Machine-learning estimates, not calculations

Task: estimate the estimated r2SCAN+rVV10 result for a film of Pm-3m Ba3SnO(100) on Pm-3m Sr3BiN(100) (remark: this method failed a lab check: work of separation).
Answer: ideal work of separation 1.06 J m⁻²

Task: estimate the estimated r2SCAN+rVV10 result for P63/mmc C(0001) on P21/c XeF3(10-1) (remark: this method failed a lab check: work of separation).
Answer: ideal work of separation 0.19 J m⁻²

Task: estimate the estimated r2SCAN+rVV10 result for a film of Im-3m Na(110) on P6_3mc ZnO(11-20) (remark: this method failed a lab check: work of separation).
Answer: ideal work of separation 0.96 J m⁻²

Q: What does estimated r2SCAN+rVV10 give for a film of C2/m TaAs2(20-1) on Pm-3m ZrRu(100)?
A: The ideal work of separation is 3.84 J m⁻².

Q: What does estimated r2SCAN+rVV10 give for Fm-3m ScN(100) on Pmn21 Cu2HgSiS4(110)?
A: The ideal work of separation is 0.54 J m⁻².

Task: estimate the estimated r2SCAN+rVV10 result for Pmmn Ag3Sn(100) on Fm-3m Au(110).
Answer: ideal work of separation 2.08 J m⁻²

Task: estimate the estimated r2SCAN+rVV10 result for Imma BaAg2(112) on F-43m ZnTe(110) (remark: this method failed a lab check: work of separation).
Answer: ideal work of separation 0.9 J m⁻²

Task: estimate the estimated r2SCAN+rVV10 result for a film of Pd(001) on Ga-ended Ti2GaC(0001) (remark: this method has passed no lab check, and failed one on pairs that react).
Answer: ideal work of separation 4.58 J m⁻²

Q: What does estimated r2SCAN+rVV10 give for a film of P6/mmm ThNi2(0001) on Fd-3m LuRh2(111)?
A: The ideal work of separation is 3.99 J m⁻².

Task: estimate the estimated r2SCAN+rVV10 result for a film of Fm-3m ThN(100) on Cmme Pb2OClF(010) (remark: this method failed a lab check: work of separation).
Answer: ideal work of separation 0.78 J m⁻²

Task: estimate the estimated r2SCAN+rVV10 result for a film of I4/mmm La2O2Te(103) on Fm-3m MnSe(100).
Answer: ideal work of separation 0.91 J m⁻²

Q: What does estimated r2SCAN+rVV10 give for a film of Cmcm ZrSi2(001) on P6/mmm NbB2(10-11)?
A: The ideal work of separation is 2.59 J m⁻².

Q: What does estimated r2SCAN+rVV10 give for a film of P6/mmm YSi2(10-11) on Fm-3m Au(100)?
A: The ideal work of separation is 2.21 J m⁻².

Task: estimate the estimated r2SCAN+rVV10 result for a film of Pbcn FeAl3Si2(100) on Pnma TlF3(010) (remark: this method failed a lab check: work of separation).
Answer: ideal work of separation 4.39 J m⁻²

Q: What does estimated r2SCAN+rVV10 give for a film of P6/mmm AlB2(10-11) on P6_3mc CdSe(0001)A (remark: this method failed a lab check: work of separation)?
A: The ideal work of separation is 0.67 J m⁻².

Task: estimate the estimated r2SCAN+rVV10 result for Pm-3m YbIn(111) on Fm-3m Cs2GeF6(111) (remark: this method failed a lab check: work of separation).
Answer: ideal work of separation 0.48 J m⁻²

Task: estimate the estimated r2SCAN+rVV10 result for a film of C2/c SrGa4O7(100) on P-3m1 SrMg2N2(10-11).
Answer: ideal work of separation 1.98 J m⁻²

Q: What does estimated r2SCAN+rVV10 give for P-31m Ta2N(0001) on P63/mmc Ta3AlC2(0001)?
A: The ideal work of separation is 6.3 J m⁻².

Task: estimate the estimated r2SCAN+rVV10 result for P63/mmc Co(10-10) on P-1 HfZrO4(001) [baddeleyite (001)] (remark: this method failed a lab check: work of separation).
Answer: ideal work of separation 1.56 J m⁻²

Task: estimate the estimated r2SCAN+rVV10 result for a film of Pm-3m ZrIr3(110) on P-42m AgIn5Se8(001) (remark: this method failed a lab check: work of separation).
Answer: ideal work of separation 2.53 J m⁻²

Q: What does estimated r2SCAN+rVV10 give for Cmcm TiSi2(010) on Fd-3m ScNi2(110)?
A: The ideal work of separation is 4.43 J m⁻².

Task: estimate the estimated r2SCAN+rVV10 result for Pm-3m ErMg(100) on P21/m HfSe3(101) (remark: this method failed a lab check: work of separation).
Answer: ideal work of separation 3.59 J m⁻²

Q: What does estimated r2SCAN+rVV10 give for a film of R-3 CaPtF6(11-20) on Pnma LaAsTe(001)?
A: The ideal work of separation is 1.72 J m⁻².

Q: What does estimated r2SCAN+rVV10 give for a film of I4_1/amd ThCl4(101) on I-42d ZnSnAs2(110)?
A: The ideal work of separation is 0.34 J m⁻².